MgPd4Cu3 (space group C2/m, No. 12) was studied in ML-DFT (r2SCAN), where its predicted Eg equals 0.00 eV.

Within ML-DFT (r2SCAN), TePt2Zn (space group R-3m, No. 166) is found to have a predicted Eg of 0.00 eV.

Y6PtO12 (space group R-3, No. 148) was studied in ML-DFT (r2SCAN), where its predicted Eg equals 0.07 eV.

Sr4Al6O12S (space group P21/m) was studied in ML-DFT (r2SCAN), where its predicted Eg equals 3.88 eV.